These calculated values have been blurred a little, so none is exact.

With approximate DFT-r2SCAN, the upper limit of the migration energy for three-dimensional diffusion for Au migration by the interstitial mechanism in GeO2 (P42/mnm, rutile, charge +3) is 1.35 eV.
Within approximate DFT-HSE06, the association energy for neutral pair from neutral constituents (energy released on pairing) for the Sr(Hf)-H(i) complex in hafnium zirconium oxide (HfZrO4) (Pc, ordered alloy) comes to 4.6 eV.
For diffusion of interstitial Mg in hafnium oxide (HfO2) (Pca21, polar orthorhombic, 2+ charge state), the approximate DFT-r2SCAN upper limit of the migration energy for three-dimensional diffusion is 2.9 eV.
For reference, the approximate HSE06 + SOC ΔEv (first layer relative to the second layer) for Ge/Si0.96875Ge0.03125 on Si0.25Ge0.75(110) is 0.6 eV.
The table lists the approximate r2SCAN (VASP, relaxed) electron barrier height shift for As for Si in plane 2 (site 3, with 2 Ge and 2 Si as neighbours) at a contact of amorphous Ti0.50(Si,Ge)0.50 on Si0.5Ge0.5, wide sample 6 as -0.3 eV.
For a system consisting of P4/nmm LaCuOSe(100) on I-42m Cu2HgSiTe4(110), the approximate r2SCAN+rVV10 with HSE06 band edges ΔEv (film relative to the substrate) is about -0.26 eV.
The value we adopt for the approximate DFT-HSE06 association energy for Fermi level at the host's own trapped hole's level (energy released on pairing) of the In(Ga)-Zn(Ga) complex in beta-Ga2O3 is about 0.07 eV.
The approximate DFT-r2SCAN result for the bulk-to-interface segregation energy ΔE_seg (Si0.75Ge0.25 bulk reference) of a substitutional Sn impurity (Ge or Si site) at the Si0.75Ge0.25-on-Si(110) interface (1.19×10¹⁴ atoms/cm²) (remark: the alloy is an ordered stand-in) is about 0.04 eV.
The approximate DFT-HSE06 functional places the (-1/-3) level's depth below the conduction band minimum for the C(N)-C(Si) complex in β-Si3N4 (P63/m) at 0.3 eV.
